Surrogate-model predictions

crystal, space group, system, functional, remark, result
ZrSiO4, I41/amd, Sn_Zr–N_O complex, estimated HSE06, shallow levels aren't counted, (2+/+) charge transition level above the VBM 1.25 eV
monoclinic ZrO2, P21/c, C on O's site next to Sn on Zr's site, ML-HSE06, shallow levels aren't counted, (2-/4-) charge transition level above the VBM 5.12 eV